However they are worded, all statements below give machine-learned estimates of the named method's results, not calculations or measurements. Some random noise has been added.

Note on Te substituting for Ge where a-AlLaO₃ meets Ge(001) (remark: an idealized interface; a learned potential made the glass): segregation energy (energy change on moving the dopant from inside the semiconductor to its most stable interface site) with ML-estimated r2SCAN meta-GGA is -1.29 eV.
The solute segregation energy (energy with the dopant at its preferred interface site less that with it in the semiconductor) for an extra Pt atom between lattice sites where Yb₃Si₅ meets SiGe(001) (remark: an idealized interface), according to ML-estimated r2SCAN meta-GGA, is -3.9 eV.
Entry for KCl(001) coated with Ir(111), with 0.53 ML of S at the boundary (remark: this method failed a lab check: a work of adhesion's change between two substrates): ML-estimated r2SCAN+rVV10 relaxed film-substrate work of separation = 0.4 J m-2.
Method: ML-estimated HSE06 hybrid DFT; property: pairing energy (> 0 is attractive) for neutral pair from neutral constituents; structure: B_Ge-B_i in germanium; value: 2.16 eV.
In the case of Ni(111) deposited over a sheet density of 8.6e14 F atoms per cm² on Ta-terminated ε-TaN-structured TaN(0001) (remark: this method has passed no lab check, and failed one on pairs that react), the relaxed work of adhesion from ML-estimated r2SCAN+rVV10 is about 1.0 J m-2.
The relaxed work of separation (cost per unit area of detaching the film, with the impurity on the more favourable face) for the Pd(111)/IrO₂(110) stack with Cl at a dose of 1.0e15 cm^-2 between the layers (remark: not checked against measurements), according to ML-estimated r2SCAN meta-GGA, is 0.9 J m-2.
The ML-estimated r2SCAN meta-GGA result for the impurity-modified work of separation of Al(111)/MoSi₂(001) with Cl at 0.75 monolayer coverage between film and substrate (remark: not checked against measurements) is 0.2 J m-2.
Turning to Li on Al's site next to Si on N's site in wurtzite AlN (P63mc), the ML-estimated HSE06 hybrid DFT pairing energy (isolated defects minus complex) for neutral pair from neutral constituents amounts to 5.4 eV.
We consider Ru(0001) on PbO(001) with O at a coverage of 0.33 ML where the two meet (remark: not checked against measurements), for which the ML-estimated r2SCAN meta-GGA relaxed adhesion energy (work per area to split the interface, minimized over which surface keeps the impurity) is 0.4 J m-2.
ML-estimated HSE06 hybrid DFT puts the complex binding energy (neutral pair from neutral constituents, energy released on pairing) for the complex formed by the Pt interstitial and Al-site P (Ptᵢ–P_Al) in theta-alumina at 1.95 eV.
Here the E_bind for neutral defects (> 0 is attractive) for O_i-Li_i in 2H-tungsten(IV) selenide is given by ML-estimated HSE06 hybrid DFT as 0.4 eV.
The ML-estimated HSE06 hybrid DFT number for the binding energy (positive if they attract) (between neutral defects) of the $\mathrm{Al_{i}}$–$\mathrm{Cr_{C}}$ complex in cubic diamond (carbon) is 4.9 eV.
Here the binding energy (positive if they attract) (between neutral defects) for P on O's site next to interstitial Fe in β-Ga2O3 (C2/m) is given by ML-estimated HSE06 hybrid DFT as 2.1 eV.
For Ta-terminated Ta₂B(001) coated with Nb(110), with 4.5 Cl atoms per square nanometre at the boundary (remark: this method has passed no lab check, and failed one on pairs that react), the relaxed adhesion energy (work per area to split the interface, minimized over which surface keeps the impurity) expected from ML-estimated r2SCAN+rVV10 is about 2.1 J m-2.
